ordered MgSe$_{0.8125}$S$_{0.1875}$ (#194) by ML-r²SCAN+rVV10 => Tr(κ$_L$)/3 of the isotopically pure material at 300 K (BTE, r2SCAN functional) 3 W/(m·K)
Al$_2$O$_3$-Y$_2$O$_3$-SiO$_2$ glass (27.6 mol% SiO$_2$ and 19 mol% Y$_2$O$_3$, balance Al$_2$O$_3$) by an ML model of a learned potential => density (d) 3.4 g/cm3
double perovskite MoZnBa$_2$O$_6$, Eu dopant on a Ba site (EuBa) by ML-r²SCAN with HSE06 band edges (remark: further charges may be stable) => (0/+1) charge transition level above the VBM 2.3 eV
AlAs0.25P0.75/Al0.4375Ga0.5625As0.75Sb0.25 on In0.5625Al0.4375As0.3125P0.6875(001) by ML-HSE06 with spin–orbit coupling (remark: this method failed a lab check) => ΔE$_v$ (AlAs$_{0.25}$P$_{0.75}$ relative to Al$_{0.4375}$Ga$_{0.5625}$As$_{0.75}$Sb$_{0.25}$) -0.8 eV
ZnS(001)–Ta$_5$Si$_3$ interface by ML-r²SCAN with HSE06 band edges (remark: this method failed a lab check) => Schottky barrier to the conduction band 1.2 eV
In$_{0.5}$Al$_{0.125}$Ga$_{0.375}$As$_{0.6875}$P$_{0.3125}$/GaP$_{0.25}$As$_{0.75}$ heterostructure, pseudomorphic on Al$_{0.125}$Ga$_{0.875}$P(110) by ML-HSE06 with spin–orbit coupling (remark: this method failed a lab check) => ΔE$_c$ (GaAs$_{0.75}$P$_{0.25}$ relative to In$_{0.5}$Al$_{0.125}$Ga$_{0.375}$As$_{0.6875}$P$_{0.3125}$) 0.4 eV
LaP$_2$ (#205), P vacancy (VP), at the allowed chemical potentials that minimize its formation energy by ML-r²SCAN with HSE06 band edges (remark: further charges may be stable) => formation energy for E$_F$ in the middle of the band gap 1.0 eV
Ni$_4$ScB (#191) by ML-r²SCAN => bulk modulus 188 GPa
amorphous Mo44Sc28Fe20B8 at 2.695 g/cm³ by ML-r²SCAN+rVV10 (remark: a learned potential made the glass) => formation energy relative to the pure elements 0.3 eV atom⁻¹
NbHf$_4$N$_4$ (#2) by ML-r²SCAN (remark: without LO-TO splitting) => highest Γ-point phonon frequency 587 cm⁻¹
V$_2$TaN$_5$ (#143) by ML-r²SCAN => estimated band gap 0.1 eV
Cl2K3Ca (C2/c) by ML-r²SCAN => estimated band gap 0.0 eV